These calculated values have been blurred a little, so none is exact.

If you need the binding energy (positive if they attract) (between neutral defects) for a substitutional carbon impurity at the oxygen site complexed with a substitutional gallium impurity at the hafnium site in ordered Hf0.5Zr0.5O2 (Pc, no. 7, ordered arrangement of the alloy atoms), approximate HSE06 gives about 3.79 eV.
Approximate HSE06 binding energy (positive if they attract) (between neutral defects) for Al on Ti's site next to F on O's site in anatase TiO2 (I41/amd): about 3.01 eV.
The approximate HSE06 functional places the binding energy (positive if they attract) (between neutral defects) for a substitutional aluminum impurity at the zirconium site complexed with a substitutional lanthanum impurity at the hafnium site in ordered Hf0.5Zr0.5O2 (Pc, no. 7, ordered arrangement of the alloy atoms) (remark: the host may rearrange around Al_Zr–La_Hf(0)) at about 1.50 eV.
Approximate HSE06 puts the binding energy (positive if they attract) (between neutral defects) for a substitutional nitrogen impurity at the oxygen site complexed with a vacant oxygen site in zircon-type HfSiO4 at about 0.77 eV.
The approximate HSE06 prediction for the binding energy (positive if they attract) (between neutral defects) of Cu on Zn's site next to interstitial H in wurtzite ZnO (P63mc) is 1.3 eV.
Note that the approximate HSE06 binding energy (positive if they attract) (between neutral defects) for a substitutional scandium impurity at the hafnium site complexed with a substitutional silicon impurity at the hafnium site in HfO2 (Pca2_1, no. 29) is about 0.71 eV.
In this work, the binding energy (positive if they attract) (between neutral defects) for Si on Ga's site next to a vacancy of Ga in β-Ga2O3 (C2/m) (remark: Si_Ga–v_Ga can rearrange into a lower defect; v_Ga can rearrange into a lower defect) at the approximate HSE06 level is about 3.26 eV.
What does approximate HSE06 give for the binding energy (positive if they attract) (between neutral defects) of interstitial C next to interstitial H in 4H-SiC (P63mc)? about 4.01 eV.
For the binding energy (positive if they attract) (between neutral defects) of a substitutional magnesium impurity at the silicon site complexed with an interstitial oxygen atom in 4H-SiC, approximate HSE06 yields 1.82 eV.
The entry for a substitutional lithium impurity at the magnesium site complexed with a substitutional nitrogen impurity at the oxygen site in MgO (Fm-3m, no. 225) records the approximate HSE06 binding energy (positive if they attract) (between neutral defects) as about 0.9 eV.
The entry for a substitutional germanium impurity at the yttrium site complexed with a substitutional zirconium impurity at the yttrium site in bixbyite Y2O3 records the approximate HSE06 binding energy (positive if they attract) (between neutral defects) as 2.37 eV.
For a substitutional aluminum impurity at the magnesium site complexed with a substitutional titanium impurity at the magnesium site in rocksalt MgO, the approximate HSE06 binding energy (positive if they attract) (between neutral defects) is 0.36 eV.
As for Ga on Ge's site next to interstitial Li in diamond-cubic Ge (Fd-3m), the binding energy (positive if they attract) (between neutral defects) with approximate HSE06 comes out at about 1.06 eV.
The approximate HSE06 binding energy (positive if they attract) (between neutral defects) for a substitutional niobium impurity at the hafnium site complexed with a vacant hafnium site in monoclinic HfO2 (remark: the host may rearrange around Nb_Hf–v_Hf(0); Nb_Hf–v_Hf can rearrange into a lower defect; the host may rearrange around v_Hf(0)) is 2.17 eV.
Going by approximate HSE06, the binding energy (positive if they attract) (between neutral defects) for Na on Ca's site next to Na on Ca's site in CaF2 (Fm-3m) should be 0.29 eV.
System: carbon on the silicon site complexed with carbon on the silicon site in 3C-SiC (F-43m, no. 216); functional: approximate HSE06; binding energy (positive if they attract) (between neutral defects): -0.36 eV.
Q: What is the approximate HSE06 binding energy (positive if they attract) (between neutral defects) for a substitutional fluorine impurity at the nitrogen site complexed with a substitutional phosphorus impurity at the nitrogen site in wurtzite GaN? A: 0.48 eV.
